| Formula | Space group | System | Method | Formation energy of a close antisite pair [eV] |
|---|---|---|---|---|
| strontium zirconium titanium oxide (Sr4Zr3TiO12) | I4mm, #107 | paired Ti-on-Zr and Zr-on-Ti antisites, charge: 0 | ML-r2SCAN meta-GGA | -0.2 |